Machine-learning estimates, not calculations

surrogate r2SCAN+rVV10 gives P21/c MoO2(100) on Pm-3m SrHg(111) an ideal work of separation of 1.5 J/m^2.
surrogate r2SCAN+rVV10 predicts that trigonal SiTe₂(011̄1) deposited on cubic Co₂MnSi(110) has an ideal work of separation of 1.8 J/m^2.